These calculated values have been blurred a little, so none is exact.

The approximate DFT-r2SCAN functional places the shift of the VBO and CBO (AlAs − GaAs) for N substituting for As at the AlAs/GaAs(001) heterointerface (0.78×10¹⁴ per cm²) at 0.0 eV.
Based on approximate DFT-r2SCAN, the shift of the VBO and CBO (In0.5Al0.5P − In0.5Ga0.5P) for Fe substituting for Al, Ga or In at the In0.5Al0.5P/In0.5Ga0.5P(001) interface (1.55×10¹⁴ per cm²) is estimated at about -0.01 eV.
Here the shift in band alignment of germanium with respect to Si0.25Ge0.75 for Sn substituting for Ge or Si at the interface of Ge grown on Si0.25Ge0.75(001) (1.59×10¹⁴ per cm²) (remark: the alloy is an ordered stand-in) is given by approximate DFT-r2SCAN as about 0.00 eV.
Approximate DFT-HSE06 puts the shift of the VBO and CBO (In0.5Al0.5P − In0.5Ga0.5P) for O substituting for P at the In0.5Al0.5P/In0.5Ga0.5P(001) heterointerface (1.55×10¹⁴ per cm²) at about 0.00 eV.
For the shift of the VBO and CBO (Al0.25Ga0.75N − GaN) for In in place of Al or Ga at the interface of Al0.25Ga0.75N on GaN(0001) (2.85×10¹⁴ per cm²), the approximate DFT-r2SCAN value is about -0.09 eV.
Applied to B substituting for Al, Ga or In at the In0.5Al0.5P/In0.5Ga0.5P(001) interface (0.78×10¹⁴ per cm²), approximate DFT-r2SCAN gives the shift of the VBO and CBO (In0.5Al0.5P − In0.5Ga0.5P) as 0.02 eV.
In this work, the shift of the VBO and CBO (Al0.5Ga0.5As − GaAs) for Sb substituting for As at the Al0.5Ga0.5As/GaAs(001) heterointerface (1.56×10¹⁴ per cm²) at the approximate DFT-HSE06 level is about 0.0 eV.
For P in place of As at the interface of AlAs on GaAs(001) (1.56×10¹⁴ per cm²), the shift of the VBO and CBO (AlAs − GaAs) expected from approximate DFT-HSE06 is 0.00 eV.
Within approximate DFT-HSE06, the shift in band alignment of Si0.5Ge0.5 with respect to silicon for N_Ge or N_Si at the Si0.5Ge0.5/Si(110) interface (1.19×10¹⁴ per cm²) (remark: another sort of site lies lower; the alloy is an ordered stand-in) comes to about 0.0 eV.
The shift in band alignment of Si0.75Ge0.25 with respect to silicon that approximate DFT-HSE06 assigns to C_Ge or C_Si at the Si0.75Ge0.25/Si(110) interface (1.19×10¹⁴ per cm²) (remark: the alloy is an ordered stand-in) is about -0.03 eV.
The entry for nitrogen occupying germanium or silicon sites at the interface of silicon grown on (001)-oriented Si0.75Ge0.25 (1.66×10¹⁴ per cm²) (remark: another sort of site lies lower; the alloy is an ordered stand-in; a nearly equal site gives another shift) records the approximate DFT-r2SCAN shift in band alignment of silicon with respect to Si0.75Ge0.25 as -0.07 eV.
Modelling B_Al or B_Ga at the AlN/GaN(0001) interface (0.71×10¹⁴ per cm²) with approximate DFT-r2SCAN, one finds that the shift of the VBO and CBO (AlN − GaN) is about 0.0 eV.
Evaluating the shift of the VBO and CBO (Al0.5Ga0.5As − GaAs) for In_Al or In_Ga at the Al0.5Ga0.5As/GaAs(001) interface (0.78×10¹⁴ per cm²) with approximate DFT-r2SCAN gives -0.01 eV.
Turning to Fe substituting for Al, Ga or In at the In0.5Al0.5As/In0.5Ga0.5As(001) interface (1.44×10¹⁴ per cm²), the approximate DFT-HSE06 shift of the VBO and CBO (In0.5Al0.5As − In0.5Ga0.5As) amounts to about 0.02 eV.
Question: For N_Ge or N_Si at the Si0.75Ge0.25/Si(110) interface (1.19×10¹⁴ per cm²) (remark: another sort of site lies lower; the alloy is an ordered stand-in), what is the shift in band alignment of Si0.75Ge0.25 with respect to silicon in approximate DFT-HSE06? Answer: -0.01 eV.
[approximate DFT-r2SCAN] The shift of the VBO and CBO (Al0.25Ga0.75As − GaAs) for Bi substituting for As at the Al0.25Ga0.75As/GaAs(001) heterointerface (0.78×10¹⁴ per cm²) is 0.0 eV.
Going by approximate DFT-r2SCAN, the shift in the band lineup of Ge with respect to Si for Sn in place of Ge or Si at the interface of Ge on Si(110) (1.59×10¹⁴ per cm²) should be 0.01 eV.
The approximate DFT-r2SCAN value of the shift in band alignment of GaAs with respect to germanium for substitutional C on the Ge site at the GaAs/Ge(110) interface (0.73×10¹⁴ per cm²) is 0.03 eV.
